None of the values below was calculated or measured; each is a machine-learned estimate of what the named method would yield. Some random noise has been added.

For Be on Zn's site next to interstitial Ru in zinc-blende ZnS (F-43m), we find the ML-predicted HSE06 association energy (neutral defects, positive means attraction) to be 1.17 eV.
The relaxed work of separation obtained with ML-predicted r²SCAN+rVV10 for Ti2N(110) coated with NiAl(110), with F impurities at 1.1e15 cm⁻² at the boundary (remark: this method has passed no lab check, and failed one on pairs that react) is about 0.37 J/m^2.
The predicted work of separation for Ag(111) on RuO2(110) with S at 11.9 atoms per nm² between them (remark: not checked against measurements), using ML-predicted r²SCAN, is about 0.5 J/m^2.
The entry for the P–Mn complex (P_Ge–Mn_i) in diamond-cubic germanium (Fd-3m) records the ML-predicted HSE06 binding energy of the complex for neutral pair from neutral constituents (positive means attraction) as 0.5 eV.
The ML-predicted HSE06 binding energy (positive if they attract) (between neutral defects) for a Zn dopant on a Be site paired with a Hf dopant on a Be site in bromellite (beryllia) is 1.31 eV.
For the $\mathrm{Cr_{i}}$–$\mathrm{P_{N}}$ complex in h-boron nitride, we find the ML-predicted HSE06 binding energy (positive if they attract) (between neutral defects) to be about 0.71 eV.
[ML-predicted r²SCAN] The interfacial dopant segregation energy for one Sb atom in place of a host Si atom at the interface of Si(001) with an overlayer of Cu2As (relaxed from COD 1527863) (remark: an idealized interface) is about -0.3 eV.
In this work, the work of adhesion (energy per area to part the interface into relaxed surfaces, leaving the impurity where the energy is lower) for a layer of Na(110) on a substrate of baddeleyite-type ZrO2(111) with N at 1.50 monolayer coverage sandwiched between them (remark: this method failed a lab check: a work of adhesion's change between two substrates) at the ML-predicted r²SCAN+rVV10 level is 0.6 J/m^2.
For the Co(0001)/quartz-type SiO2(0001) interface with an amount of N equivalent to 1/3 ML (remark: this method failed a lab check: a work of adhesion's change between two substrates), we find the ML-predicted r²SCAN+rVV10 relaxed separation energy per unit area to be 0.2 J/m^2.
ML-predicted r²SCAN | a single Pd interstitial at the interface that Ge(110) forms with NiSi (MnP type) (remark: an idealized interface) | bulk-to-interface segregation energy | about -1.9 eV
The table lists the ML-predicted r²SCAN solute segregation energy (energy with the dopant at its preferred interface site less that with it in the semiconductor) for a single Na interstitial at the buried interface of Cr-covered Si(001) (remark: an idealized interface) as -1.69 eV.
Estimated total binding energy (neutral cluster relative to all its separate neutral parts, positive if bound) for the vacancy-centred Te2BiV cluster in diamond cubic Si (ML-predicted HSE06): about 7.52 eV.
The ML-predicted r²SCAN number for the bulk-to-interface transfer energy (dopant energy at the best interface site minus that in the semiconductor) of Be substituting for Si at the interface of Si(001) with an overlayer of Zr5Ge3 (Mn5Si3 type) (remark: an idealized interface) is -1.9 eV.
ML-predicted HSE06 puts the total complex binding energy (summed formation energies of the neutral constituents minus that of the neutral cluster) for a vacant site bordered by two Ga and one Se in substitutional positions in diamond-cubic Ge (Fd3̄m, #227) at 3.4 eV.
This section concerns the Pb(111)/B-terminated TaB2(0001) interface after the addition of N at a dose of 5.4e14 cm^-2 (remark: not checked against measurements), whose relaxed work of separation (impurity left on the energetically preferred surface) in ML-predicted r²SCAN is 0.7 J/m^2.
